# Surrogate-model predictions for real and hypothetical materials (not calculations)

Calculations on a-Fe56Hf17Co14B13 with ML-DFT-r2SCAN (remark: a learned potential made the glass) yield a mass density of 9.53 g cm⁻³.

With ML-r2SCAN with hybrid band edges, we obtain for 4H-SiC covered by amorphous Mg0.6Hf0.4O1.4 (remark: a learned potential made the glass; this method failed a lab check) a conduction-edge offset (Mg0.6Hf0.4O1.4 minus 4H-SiC) of 0.53 eV.

Calculations on Co3Cu2Ir2PdRhS12(10-1) (space group P21/m, monoclinic) with ML-r2SCAN+rVV10 yield a work function Φ of 5.46 eV.

With ML-DFT-HSE06, we obtain for RbFeF4(111) (space group P4/mbm, tetragonal) (from the bulk band edges) an ionization potential (IP) of 9.08 eV.

With ML-r2SCAN+rVV10, we obtain for Dy12Y2Bi9Ir7Pb3 (space group Cmmm, orthorhombic) (remark: 4f levels left out) a predicted E_g of 0.00 eV.

Calculations on an As atom occupying a Si lattice site in thortveitite-type In2Si2O7 (in the growth regime where the defect forms most readily) with ML-r2SCAN with HSE06 band edges (remark: further charges may be stable) yield a defect formation enthalpy with the Fermi energy at midgap of 0.09 eV.

With ML-DFT-r2SCAN, we obtain for Ba2GaNbO6 (space group R-3m, rhombohedral) (temperature: 300) an isotopically pure average lattice thermal conductivity at 300 K (r2SCAN, BTE) of 3.4 W/mK.

With ML-DFT-r2SCAN, we obtain for HfZrAgAu (space group P4mm, tetragonal) a shear modulus μ of 58 GPa.

Calculations on Sc2TeSe2 (space group R-3m, rhombohedral) with ML-DFT-r2SCAN (remark: without LO-TO splitting) yield a highest Γ-point phonon frequency of 285 cm^-1.

Calculations on Ge4SbSe7F5 (space group C2221) with ML-r2SCAN+D4 yield a shear modulus μ of 7.9 GPa.

With ML-r2SCAN+rVV10 with HSE06 band edges, we obtain for the Ho vacancy in HoOCl (space group P4/nmm, tetragonal) (in the growth regime where the defect forms most readily) (remark: further charges may be stable) a defect formation enthalpy with the Fermi energy at midgap of 1.30 eV.

With ML-DFT-HSE06, we obtain for interstitial Mo in Mo2Se5 (space group C2/m) (remark: further charges may be stable) a (0/1+) level relative to the valence band maximum of 0.91 eV.

Calculations on Sc5RhPd2 (space group Pbam, orthorhombic) with ML-DFT-r2SCAN yield a free-carrier plasma frequency of 2.45 eV.

Calculations on melt-quenched amorphous In2O3-Al2O3-SiO2 (24.1 mol% Al2O3 and 14.8 mol% SiO2, balance In2O3) with ML-r2SCAN+rVV10 (remark: a learned potential made the glass) yield a mass density of 5.68 g cm⁻³.

With ML-r2SCAN+rVV10, we obtain for monolayer GaTe on Sc(0001) an unrelaxed W_sep of 2.90 J m-2.

With ML-r2SCAN+rVV10, we obtain for hexagonal Sc2O2S(0001) with a hexagonal Ti2InN(0001) overlayer (remark: this method failed a lab check) an interface separation energy of 2.15 J m-2.

With ML-DFT-r2SCAN, we obtain for BaPd2Ra5 (space group Immm) a free-carrier plasma frequency of 1.86 eV.

With ML-r2SCAN+rVV10 with HSE06 band edges, we obtain for ML TiS3 on a Cu(100) electrode (remark: this method failed a lab check) an n-type Schottky barrier of 0.20 eV.

Calculations on ML MoS2 covered by amorphous SrO with ML-r2SCAN with hybrid band edges (remark: a learned potential made the glass; this method failed a lab check) yield a conduction-edge offset (SrO minus MoS2) of 2.73 eV.

Calculations on CuNbO3 (space group C2/m, monoclinic) with ML-DFT-r2SCAN yield a r2SCAN electronic dielectric constant of 5.72.

Calculations on a Ga atom occupying a Cd lattice site in Cu2CdSiSeS3 (space group Cm, monoclinic) with ML-DFT-HSE06 (remark: further charges may be stable) yield a (0/1+) level relative to the valence band maximum of 1.75 eV.

Calculations on CaSb4 (space group I4/m, tetragonal) with ML-DFT-r2SCAN yield a ρ(300 K) of 71 micro-ohm cm.

Calculations on the La(001)/AlN(11−20) interface with ML-r2SCAN+rVV10 (remark: this method failed a lab check) yield a work of interfacial separation per unit area of 1.89 J m-2.

With ML-DFT-r2SCAN, we obtain for Zr4CoN2 (space group Cmcm, orthorhombic) a ρ(300 K) of 52 micro-ohm cm.